# ML estimates for real and hypothetical materials (not simulated directly)

When AgNbO3/LaLuO3 on LaInO3(001) is calculated with an ML model of a dielectric-dependent hybrid + spin-orbit coupling (remark: this method failed a lab check), the VBO (AgNbO3 − LaLuO3) is 0.44 eV.

We ran an ML model of a dielectric-dependent hybrid + spin-orbit coupling on the LaGaO3/LaY0.25Al0.75O3 heterojunction, (001) orientation, at the in-plane lattice constant of CaTiO3 (remark: this method failed a lab check) and found that its VBO (LaGaO3 − LaAl0.75Y0.25O3) is -0.12 eV.

When KTaO3/CaHf0.5Ti0.5O3 on SrTiO3(001) is calculated with an ML model of a dielectric-dependent hybrid + spin-orbit coupling (remark: this method failed a lab check), the VBO (KTaO3 − CaHf0.5Ti0.5O3) is -0.05 eV.

When the KSb0.25Nb0.75O3/PbZrO3 heterojunction, (001) orientation, at the in-plane lattice constant of KNb0.5Sb0.5O3 is calculated with an ML model of a dielectric-dependent hybrid + spin-orbit coupling (remark: this method failed a lab check), the VBO (KNb0.75Sb0.25O3 − PbZrO3) is -1.04 eV.

We ran an ML model of a dielectric-dependent hybrid + spin-orbit coupling on the β-Ga1.5In0.5O3/β-AlGaO3 heterojunction, (001) orientation, at the in-plane lattice constant of β-Al0.75Ga1.25O3 (remark: this method failed a lab check) and found that its VBO (β-In0.5Ga1.5O3 − β-AlGaO3) is 0.33 eV.

When the BaTi0.75Sn0.25O3/SrSnO3 heterojunction, (001) orientation, at the in-plane lattice constant of K0.5Na0.5NbO3 is calculated with an ML model of a dielectric-dependent hybrid + spin-orbit coupling (remark: this method failed a lab check), the VBO (BaSn0.25Ti0.75O3 − SrSnO3) is 0.70 eV.

When the PbTi0.75Hf0.25O3/SrSn0.25Hf0.75O3 heterojunction, (001) orientation, at the in-plane lattice constant of LaGaO3 is calculated with an ML model of a dielectric-dependent hybrid + spin-orbit coupling (remark: this method failed a lab check), the VBO (PbHf0.25Ti0.75O3 − SrHf0.75Sn0.25O3) is 1.60 eV.

When SrHfO3/BiInO3 on SrTiO3(001) is calculated with an ML model of a dielectric-dependent hybrid + spin-orbit coupling (remark: this method failed a lab check), the VBO (SrHfO3 − BiInO3) is -1.26 eV.